amorphous Si47Hf35La18 oxide was studied in ML-r²SCAN+rVV10 (remark: a learned potential made the glass), where its E$_{form}$ equals -3.38 eV atom⁻¹.
Within ML-r²SCAN+rVV10, a (10$\bar{1}$2)-oriented hexagonal Sr$_{3}$N surface (space group P6$_{3}$/mcm, no. 193) is found to have a work function of 2.62 eV.
monoclinic Cs$_{2}$Tl$_{2}$PtO$_{6}$ (space group C2/m, no. 12) was studied in ML-r2SCAN, where its directionally averaged lattice thermal conductivity κ$_{l}$ at 300 K for a monoisotopic composition (Peierls–Boltzmann equation, r2SCAN) equals 3.2 W/(m K).
Within ML-r²SCAN+rVV10, Na8ZrAl7GaSb12 (space group Fd-3m) (remark: without LO-TO splitting) is found to have a maximum zone-center phonon frequency (no LO-TO splitting) of 326 cm⁻¹.
Within ML-HSE06, on the structure from r²SCANh, monoclinic BiYO$_{4}$ (space group P2/c, no. 13) is found to have an optical dielectric constant ε$_{∞}$ calculated with HSE06 of 4.87.
Within ML-r2SCAN, tetragonal Sr$_{2}$NaCoSe$_{2}$F$_{2}$ (space group P$\bar{4}$m2, no. 115) is found to have an effective hole mass of 3.6 m₀.
orthorhombic CaCdSi$_{2}$O$_{6}$ (space group Fddd, no. 70) was studied in ML-r²SCAN+U, where its ΔE$_{f}$ equals -2.89 eV atom⁻¹.
Within ML-r²SCAN, from the Fermi surface, cubic Sc$_{6}$Mg$_{2}$C (space group Fm$\bar{3}$m, no. 225) is found to have a mean intraband plasma frequency of 1.77 eV.
Within ML-r2SCAN, YCu2Ge2 (space group I4/mmm) is found to have a plasma energy ħω_p of 4.85 eV.
Zr5Sn3S (space group P63/mcm) was studied in ML-r2SCAN, where its bulk modulus equals 120 GPa.
Within ML-r²SCAN+rVV10, (In$_{2}$O$_{3}$)$_{0.342}$(SnO$_{2}$)$_{0.336}$(WO$_{3}$)$_{0.322}$ glass (remark: a learned potential made the glass) is found to have a ρ of 6.82 g/cm³.
monoclinic ZrO$_{2}$ (110) covered by tetragonal Pt$_{3}$Ge (101) was studied in ML-r²SCAN+rVV10 with HSE06 band edges (remark: this method failed a lab check), where its Schottky barrier height for electrons equals 2.26 eV.